crystal & space group & functional & resistivity times mean free path along worst axis [×10⁻¹⁶ Ω m²] \\
\hline
AlV₁₄N₁₅ & R-3m, #166 & ML-r2SCAN & 44.4 \\
SrAg₃As₂ & C2/m, #12 & ML-r2SCAN & 92 \\
Sr₂FeGe & P2₁/m, #11 & ML-r2SCAN & 206 \\
CoGaSn & C2/m & ML-r2SCAN & 33.1 \\
LaPt₃Al₅ & Cmcm, #63 & ML-r2SCAN & 37.8 \\
Hf₂InSn₂ & P4/mbm, #127 & ML-r2SCAN & 27.3 \\
Pd2PtIn & I4/mmm & ML-r2SCAN & 14.7 \\
Sc₄ZnSnP₂ & P-6m2, #187 & ML-r2SCAN & 76 \\